Neural-network predictions for known or invented materials (not first-principles results)

amorphous SiO2/HfO2 with an oxide layer of 75% Ga and 25% La by ML-DFT (r2SCAN) (remark: a learned potential made the glass; this method failed a lab check; the HfO2 is largely crystalline) -> threshold voltage shift ΔV_th -0.154 V
monoclinic vanadium ditelluride [C2/m], point defect Va_{V}⁰, V-rich by ML-r²SCAN+rVV10 -> E_form 2.46 eV
AgMoBi [Pbca] by ML-DFT (r2SCAN) -> E_form 0.18 eV atom⁻¹
ReO3 on Ge(001) by ML-DFT (r2SCAN) -> interfacial energy γ -0.41 J m⁻²
monoclinic K2USnTe4 [P2/m] by ML-r²SCAN+rVV10 -> E_form -0.99 eV atom⁻¹
K2LaAg(BO3)2 [P21], (10-2) surface, from the bulk band edges by ML-hybrid DFT (HSE06) -> ionisation energy 5.22 eV
trigonal In7Ge3(11-21) slab [P-3m1] by ML-DFT (r2SCAN) -> specific surface energy 0.39 J m⁻²
monoclinic SrIrO3(001) slab [C2/c] by ML-DFT (r2SCAN) -> E_vac − E_F 4.37 eV
AgMg (110)–LiTaO3 (11−20) interface by ML-r²SCAN+rVV10 (remark: this method failed a lab check) -> work of separation 1.21 J m⁻²
monoclinic HfSc4N [C2/c], point defect v_{N}⁰, N-rich by ML-DFT (r2SCAN) -> E_form 4.32 eV
monoclinic Ga2B [P2] by ML-DFT (r2SCAN) -> predicted bandgap energy 0.00 eV
largely disordered PbPd on amorphous HfSiO4 by ML-DFT (r2SCAN) (remark: a learned potential made the glass; this method failed a lab check) -> Φ_m,eff 4.37 eV